Machine-learning estimates, not calculations

The V_N-Fe_Si complex in β-Si3N4 was studied in ML-predicted HSE06 (remark: shallow levels aren't counted), where its transition level above valence band (-2/-3) equals 4.66 eV.

Cu migration by the interstitial mechanism in GaN (space group P63mc) (wurtzite, charge +2) was studied in ML-estimated r²SCAN, where its migration barrier equals 0.81 eV.

The Nb_Hf-Cd_Hf complex in monoclinic HfO2 was studied in ML-HSE06 (remark: shallow levels aren't counted), where its transition level above valence band (0/-1) equals 0.93 eV.

The S_O-Cl_O complex in corundum (Al2O3) was studied in ML-HSE06, where its binding energy (positive if they attract) (Fermi level at the conduction band's bottom) equals 0.64 eV.

Ta migration by the interstitial mechanism in Ge (space group Fd-3m) (diamond-cubic, charge +3) was studied in surrogate r²SCAN, where its migration barrier equals 1.47 eV.

The Cu_i-Cu_i complex in low quartz (SiO2) was studied in ML-estimated HSE06, where its binding energy (positive if they attract) (Cu_i(+1) + Cu_i(+2) → Cu_i–Cu_i(+3)) equals -1.39 eV.

Within ML-HSE06, the Sn_Zn-Re_Zn complex in zinc blende ZnS (space group F-43m, #216) is found to have a binding energy (positive if they attract) (Fermi level at mid-gap) of -0.07 eV.

The Y_Hf-N_O complex in HfZrO4 (space group Pc, #7) (alloy in an ordered configuration) was studied in surrogate HSE06 (remark: shallow levels aren't counted), where its transition level above valence band (+2/+1) equals 1.85 eV.